Formula, Space group, Functional, Result
orthorhombic Ni7Hf2(110) surface, Fmmm, ML-r2SCAN, work function 4.23 eV
cubic Au9Ni9Ba3Cs2, P-43m, ML-r2SCAN, phonon-limited resistivity at 300 K 50 μΩ cm